Rough figures, taken from calculations and perturbed at random

approximate HSE06 run on HfZrO4 (Pc), F substituting for O next to the N_O substitutional defect, an ordered alloy finished: reaction energy gain for F_O(-1) + N_O(-1) → F_O–N_O(-2) = 0.26 eV
approximate r2SCAN run on fluorite-type NiSi2, P_Si-V_Si pair finished: migration energy (in all three dimensions) = 1.93 eV
approximate HSE06 run on rock-salt MgO, B substituting for Mg paired with a F atom occupying an O site (remark: B_Mg–F_O can rearrange into a lower defect) finished: binding energy (positive if they attract) (B_Mg(0) + F_O(+1) → B_Mg–F_O(+1)) = 1.18 eV
approximate HSE06 run on HfSiO4 (I41/amd), La_Hf substitution next to the O vacancy finished: (-1/-2) level measured from the valence band maximum = 6.85 eV
approximate HSE06 run on rutile GeO2, Al on the Ge site paired with Si substituting for Ge finished: reaction energy gain for Al_Ge(0) + Si_Ge(0) → Al_Ge–Si_Ge(0) = 0.36 eV
approximate HSE06 run on sphalerite-type CdTe, nearest-neighbor pair of P replacing a Te atom and a Cl atom occupying a Te site finished: binding energy with the Fermi level at mid-gap = 0.32 eV
approximate HSE06 run on 4H-SiC, Al_Si-Mg_Si complex finished: binding energy (positive if they attract) (Al_Si(-1) + Mg_Si(-1) → Al_Si–Mg_Si(-2)) = 0.1 eV
approximate HSE06 run on orthorhombic Si2N2O, phosphorus on the silicon site paired with phosphorus replacing a silicon atom finished: neutral binding energy = 3.32 eV
approximate HSE06 run on silicon, one Cr atom in an interstitial position directly beside substitutional Zn on the Si site finished: complex binding energy, Zn_Si(0) + Cr_i(+1) → Zn_Si–Cr_i(+1) = 1.38 eV
approximate r2SCAN run on AlN (P63mc), O hopping via vacancies, wurtzite, on N's site, paired with a vacancy of N, charge +2 (remark: The guest and the vacancy have formal charges of one sign, so they may repel, and be kept together only by the definition) finished: migration barrier (within the (0 0 1) plane) = 4.25 eV
approximate HSE06 run on monoclinic ZrO2, F_i defect in the first coordination shell of one Sr atom in place of a host Zr atom (remark: Sr_Zr–F_i(-1) can rearrange into a lower defect; the host may rearrange around Sr_Zr–F_i(-1); Sr_Zr–F_i can rearrange into a lower defect) finished: energy of the -1/-3 transition above the valence band top = 1.98 eV
approximate HSE06 run on bixbyite Y2O3, Si on the Y sublattice next to a vacant Y site (remark: the host may rearrange around Si_Y–v_Y(-4); Si_Y–v_Y(-4) may not be converged) finished: -2/-4 charge-state transition energy above the VBM = 5.25 eV
approximate HSE06 run on monoclinic HfO2, Sc_Hf-W_Hf pair finished: binding energy of the -2 complex = -0.27 eV
approximate HSE06 run on molybdenite (MoS2) (P63/mmc), P on S's site next to Se on S's site (remark: P_S–Se_S(-1) has its parts in two layers) finished: reaction energy gain for P_S(-1) + Se_S(0) → P_S–Se_S(-1) = -0.27 eV
approximate HSE06 run on zircon, ZrSiO4, substitutional Y on the Zr site paired with one N atom in place of a host O atom at nearest-neighbour distance finished: energy released by the reaction N_O(-1) + Y_Zr(-1) → N_O–Y_Zr(-2) = -0.89 eV
approximate HSE06 run on bixbyite Sc2O3, N-on-O substitution as a nearest neighbour of N occupying one O site finished: binding energy of the +2 complex = 3.82 eV